A fitted model's guesses for materials that may not exist:

ML-DFT-r2SCAN run on Co3Pt/a-HfO2 interface (remark: a learned potential made the glass) finished: rigid work of separation = 1.90 J/m2
ML-DFT-r2SCAN run on largely disordered Tl/a-Al2O3 interface (remark: a learned potential made the glass) finished: rigid work of separation = 0.32 J/m2
ML-DFT-r2SCAN run on TlRu/a-SiO2 interface (remark: a learned potential made the glass) finished: rigid work of separation = 0.10 J/m2
ML-DFT-r2SCAN run on crystalline Hf3AgN4 on amorphous HfSiO4 (remark: a learned potential made the glass) finished: rigid work of separation = 1.39 J/m2